Estimates from a network trained on simulations for possibly hypothetical materials (not calculations):

Formula, Symmetry, Case, Functional, Remark, Result
monoclinic LaAl₄Si₃, "C2/m, No. 12", (112̄) surface, ML-RPBE, -, RPBE adsorption energy of Cl -1.5 eV
amorphous SiLaAlTaOx (Si:La:Al:Ta = 33:34:19:14), -, -, an ML model of a learned potential, -, ρ 4.8 g/cm3
triclinic Ba₈Mg₁₂Se₅O₁₅, "P1̄, No. 2", -, ML-DFT (r2SCAN), -, total (electronic + ionic) dielectric constant 16
tetragonal Ag₂MgAsS₄, "I4̄, No. 82", -, ML-GW (G0W0@HSE06), -, estimated band gap 1.1 eV
CaZrO3, Pnma, (001) surface, ML-DFT (r2SCAN), -, ionization potential 6.1 eV
orthorhombic CaSc₂O₄(001) covered by tetragonal FePt(001), -, -, ML-r2SCAN+rVV10, this method failed a lab check, ideal work of separation 1.7 J/m2
LiAlO₂(100)/Cr(110) interface, -, -, ML-r2SCAN+rVV10, this method failed a lab check, ideal work of separation 0.9 J/m2
monoclinic Na₄MnO₃, "Cc, No. 9", -, ML-r2SCAN+rVV10, -, formation energy per atom -1.6 eV atom⁻¹
ScTa5Nb2Al3Mo4Ru, I4/m, -, ML-DFT (r2SCAN), -, modulus of rigidity 81 GPa
orthorhombic LaMnS₃, "Pnma, No. 62", -, ML-hybrid DFT (HSE06), -, estimated band gap 0.1 eV
triclinic Co₁₇F₁₈, "P1̄, No. 2", -, ML-r2SCAN+U, -, modulus of rigidity 22 GPa
tetragonal La₂Ni₃AuSb₄, "P4̄m2, No. 115", -, ML-DFT (r2SCAN), -, bulk elastic modulus 100 GPa
α-La₂W₂O₉, -, (100) surface, an ML model of the study of adsorption in HSE06+D4 (starting from r2SCAN's structures), -, OH adsorption energy (HSE06+D4) 2.3 eV
tetragonal ordered Mg₀.₅Cd₀.₅SiP₂, "I4̄, No. 82", "Co-on-Cd substitution (CoCd), in the growth that favours it most", ML-r2SCAN with HSE06 band edges, further charges may be stable, energy of defect formation with the Fermi level at the gap centre 1.4 eV
orthorhombic Li₃PO₄, "Pmn2₁, No. 31", Sn-on-O substitution (SnO), ML-r2SCAN with HSE06 band edges, further charges may be stable, (+1/0) level relative to the valence band maximum 3.6 eV
"interface of AgTaO₃ with SrZr₀.₅Hf₀.₅O₃, pseudomorphic on LaScO₃(001)", -, -, an ML model of a dielectric-dependent hybrid + spin-orbit coupling, this method failed a lab check, CBO (second layer − the first layer) 1.9 eV